# Neural-network predictions for known or invented materials

ML-r2SCAN+rVV10 gives melt-quenched amorphous Ge₁₂Te₆₅S₂₃ (at.%) (remark: a learned potential made the glass) a formation energy per atom (E_form) of 0.01 eV per atom. ML-HSEsol gives Mn3Sb2As4 (Pnma) (remark: without LO-TO splitting) a maximum zone-center phonon frequency (no LO-TO splitting) of 250 1/cm. ML-r2SCAN+rVV10 predicts that 1L Sb₂Te₃ contacted by TiSe₂ has an unrelaxed work of separation W_sep of 0.27 J/m^2. ML-r2SCAN+rVV10 with HSE06 band edges gives monolayer GaSe on ZrTe2 (remark: this method failed a lab check) an Ec − EF at the interface of 1.62 eV. ML-r²SCAN predicts that the Sr-Ni-Ag-Rh compound Sr₅Ni₅AgRh₂ (Pm-3m) has a ħω_p of 2.58 eV. ML-r2SCAN+rVV10 with HSE06 band edges predicts that CdF₂ (110) (Fm-3m) deposited on SrAs (10-10) (P-62m) has a VBO (film − the substrate) of -5.00 eV. ML-RPBE gives a (110)-oriented Zn₄Cr₃Cu₂Ag₂Rh₅ surface (Fm-3m) an energy of hydrogen adsorption with the revised Perdew–Burke–Ernzerhof (RPBE) functional of -0.45 eV. ML-r2SCAN with HSE06 band edges predicts that a N-on-O substitution in bodieite (Bi₂(SO₄)(TeO₃)₂) (remark: further charges may be stable) has an acceptor ionization energy (0/−) of 1.56 eV. ML-r2SCAN with HSE06 band edges gives GaAs (110) with a ZrRh₃ overlayer (remark: this method failed a lab check) an Ec − EF at the interface of 0.57 eV. an ML model of the study of a defect (r2SCAN, against HSE06's band edges, with one trapped carrier's self-interaction removed) gives an Al interstitial in strontium lanthanum oxide (Sr₂La₂O₅) (Cmce) (remark: further charges may be stable) a mid-gap defect formation energy in the most favourable chemical-potential limit of 0.26 eV. ML-r2SCAN+rVV10 predicts that Pt (001)/Al-ended AlB₂ (10−14) (remark: this method failed a lab check) has an ideal work of separation (W_sep) of 4.51 J/m^2. ML-r2SCAN with HSE06 band edges predicts that interstitial As in BaCd2As2 (Pnma) (in the growth that favours it most) (remark: further charges may be stable) has an E_form (EF at midgap) of 1.70 eV.